# ML estimates for real and hypothetical materials (not first-principles results)

## ScGa2Al (space group P4/mmm)
ML-r²SCAN results
plasma energy ħω_p: 6.61 eV

## Mg16Ti2Al13VPd (space group Fddd)
ML-r²SCAN results
plasma energy ħω_p: 2.52 eV

## Ir4SiP (space group F222)
ML-r²SCAN results
plasma energy ħω_p: 3.43 eV

## Fe3Sb16W3 (space group P-3m1)
ML-r²SCAN+rVV10 results
plasma energy ħω_p: 1.35 eV